Estimates for ideal, clean interfaces

Task: estimate the ML-predicted r²SCAN+rVV10 result for Cd(0001) [P6_3/mmc]/PtSn(10-11) [P6_3/mmc].
Answer: work of separation per unit area 2 J m-2

Q: What does ML-predicted r²SCAN+rVV10 give for a Rh(001) coating on VC(001) (remark: this method has passed no lab check, and failed one on pairs that react)?
A: The interface separation energy is 3.8 J m-2.

Task: estimate the ML-predicted r²SCAN+rVV10 result for ThIr5(10-10) [P6/mmm]/Pd7Se4(110) [P2_12_12].
Answer: work of separation per unit area 3.6 J m-2

Q: What does ML-predicted r²SCAN+rVV10 give for YB2(10-11) [P6/mmm]/BeO(10-10) [P6_3mc] (remark: this method failed a lab check: work of separation)?
A: The work of separation per unit area is 1.1 J m-2.

Task: estimate the ML-predicted r²SCAN+rVV10 result for Nb(100) [Im-3m]/Nb3Te(100) [Pm-3n].
Answer: work of separation per unit area 4.3 J m-2

Q: What does ML-predicted r²SCAN+rVV10 give for BaTiO3(100) [Amm2]/MgAl2O4(100) [Fd-3m]?
A: The work of separation per unit area is 2.2 J m-2.

Task: estimate the ML-predicted r²SCAN+rVV10 result for R-3m KLuS2(10-11) on P-3m1 Sm2O2S(01-11).
Answer: work of separation per unit area 0.8 J m-2

Q: What does ML-predicted r²SCAN+rVV10 give for a Sn(100) coating on Ru-terminated RuSi(111) (remark: this method has passed no lab check, and failed one on pairs that react)?
A: The interface separation energy is 2.6 J m-2.

Q: What does ML-predicted r²SCAN+rVV10 give for Ti3AlC(100) [Pm-3m]/ScAl3(110) [Pm-3m]?
A: The work of separation per unit area is 3 J m-2.

Task: estimate the ML-predicted r²SCAN+rVV10 result for Zr2Si(001) [I4/mcm]/Mo3Si(100) [Pm-3n].
Answer: work of separation per unit area 4.9 J m-2

Task: estimate the ML-predicted r²SCAN+rVV10 result for ZrTe5(010) [Cmcm]/BaTe3(100) [P-42_1m] (remark: this method failed a lab check: work of separation).
Answer: work of separation per unit area 0.2 J m-2

Q: What does ML-predicted r²SCAN+rVV10 give for V6Si5(010) [Ibam]/Al(100) [Fm-3m]?
A: The work of separation per unit area is 3 J m-2.

Q: What does ML-predicted r²SCAN+rVV10 give for KAuO2(010) [Pmmm]/InGaO3(11-20) [P6_3/mmc]?
A: The work of separation per unit area is 0.6 J m-2.

Q: What does ML-predicted r²SCAN+rVV10 give for a Ce(111) coating on rutile-type TiO2(101) (remark: this method failed a lab check: a work of adhesion's change between two substrates)?
A: The interface separation energy is 2.8 J m-2.

Task: estimate the ML-predicted r²SCAN+rVV10 result for Ti2O3(0001) [R-3c]/CuPN2(100) [I-42d] (remark: this method failed a lab check: work of separation).
Answer: work of separation per unit area 3.4 J m-2

Task: estimate the ML-predicted r²SCAN+rVV10 result for R-3m GaGeTe(0001) on Immm CsS(010).
Answer: work of separation per unit area 0.2 J m-2